Estimated by a model fitted to DFT

{"compound": "ZrRu(100) on top of Ni3P(101)", "method": "ML-r²SCAN+rVV10", "ideal work of separation [J m⁻²]": 4.3}
{"compound": "PtGe2(110) on top of tetragonal BaTiO3(110)", "method": "ML-r²SCAN+rVV10", "remark": "this method failed a lab check: work of separation", "ideal work of separation [J m⁻²]": 1.1}
{"compound": "BiScO3(010) on top of LaInO3(100)", "method": "ML-r²SCAN+rVV10", "ideal work of separation [J m⁻²]": 2.1}
{"compound": "Au(110) on top of NbGa3(112)", "method": "ML-r²SCAN+rVV10", "ideal work of separation [J m⁻²]": 2.3}